Calculated results with some random noise added

Q: What does approximate HSE06 give for the Al_Ga-N_O complex in beta-Ga2O3 (C2/m)?
A: The 0/-1 ionization level above the VBM is 2.52 eV.

Task: estimate the approximate HSE06 result for the S_Si-S_Si complex in c-Si.
Answer: pair binding energy for a Fermi level at the conduction band's bottom 2.56 eV

Task: estimate the approximate HSE06 result for an oxygen vacancy beside aluminum in place of one hafnium atom in monoclinic HfO2 (P21/c).
Answer: transition level below conduction band (-1/-2) 0.67 eV

Task: estimate the approximate HSE06 result for Ge on In's site next to Mg on In's site in bixbyite In2O3 (Ia-3).
Answer: binding energy (positive if they attract) (between neutral defects) 2.07 eV

Q: What does approximate HSE06 give for the 1NN complex of S at a site normally held by Ge with substitutional Si on the Ge site in Ge-I?
A: The ε(+1/0) referenced to the valence band edge is -0.01 eV.

Q: What does approximate HSE06 give for Al in place of one Ga atom next to Li at a Ga site in wurtzite GaN?
A: The binding energy for all-neutral constituents is 0.59 eV.

Q: What does approximate HSE06 give for Si on C's site next to Sn on C's site in C (Fd-3m) (remark: Si_C–Sn_C(-2) may not be converged)?
A: The stabilization energy of the pair in Si_C(0) + Sn_C(0) + 2 e⁻ → Si_C–Sn_C(-2) is -2.2 eV.

Task: estimate the approximate HSE06 result for a complex of the Si_In substitutional defect and P at a site normally held by In at nearest-neighbour separation in zinc-blende InP.
Answer: complex binding energy with E_F at the conduction band's bottom 0.99 eV

Task: estimate the approximate HSE06 result for the Al_Zr-Ta_Hf pair in HfZrO4 (Pc) (an ordered alloy) (remark: some electrons of Al_Zr–Ta_Hf(-4) may be the host's own; some electrons of Al_Zr–Ta_Hf(-5) may be the host's own; Al_Zr–Ta_Hf(-5) may not be converged).
Answer: -4/-5 charge-state transition energy above the VBM 5.52 eV

Q: What does approximate HSE06 give for Mg on Zn's site next to interstitial H in InGaZnO4 (P2/m) (an ordered alloy)?
A: The binding energy of the complex formed via Mg_Zn(0) + H_i(+1) → Mg_Zn–H_i(+1) is 0.02 eV.

Q: What does approximate HSE06 give for Ni in interstitial configuration [0] in CdTe (F-43m) (zinc-blende) (remark: The lowest form's or the saddle's largest moves, in the smaller cell and then in HSE06, add up to over 0.8 Å, so HSE06's value is less sure)?
A: The hopping barrier for long-range diffusion (in all three dimensions) is 0.16 eV.

Task: estimate the approximate HSE06 result for N substituting for O next to N in place of one O atom in tetragonal GeO2.
Answer: pair binding energy at total charge +3 3.2 eV